Estimates, from a fitted model

# ML-estimated volume per atom [Å³]; ML-estimated Debye temperature Θ_D [K]; ML-estimated formation energy [eV/at.]; ML-estimated isotropic shear modulus [GPa]
Ag2Ni0.75Pd0.25MnO4: 11.70 313 -1.09 38
Na0.25Li0.75BiF6: 13.96 223 -2.28 14
RbMo3F7: 15.39 230 -2.44 16
As4Ba3In6Ni3O25: 13.62 355 -1.95 43
AgH9C6ON2: 9.70 252 -0.09 6.0
CeCuOTi: 16.35 297 -1.62 44
Ce3O7Ru: 13.69 397 -3.12 65
MgP2H16Zr5Cl2O9 (P-1): 11.95 386 -1.60 24
SrGa2Sb2 (Pnma): 28.5 236 -0.57 28
Br3KNi: 27.5 159 -1.24 9
Eu2MgSi2Se7: 26.4 217 -1.36 20
BiPdSm3Zr: 26.9 184 -0.71 26
Ga2P4Ru6NO14: 12.10 408 -1.58 49
Ca2InGe2: 24.5 265 -0.58 27
Cl6Hg4O (P63mc): 24.8 114 -0.73 7.9
Ti2H5PbBrN6O: 12.39 275 -0.61 17